Formula & Space group & Method & Result \\
\hline
Be$_2$Ge$_2$O$_{11}$TiW & P2$_1$/c & ML-HSE & high-frequency dielectric constant ε$_∞$ 4.43 \\
C$_{18}$H$_{17}$NO & P$\bar{1}$ & ML-r²SCAN & r2SCAN high-frequency relative permittivity 2.99 \\
LiScO2 & R-3m & ML-r²SCAN & r2SCAN high-frequency relative permittivity 3.87 \\
BiCaO$_3$ & C2/m & ML-HSE & high-frequency dielectric constant ε$_∞$ 5.48 \\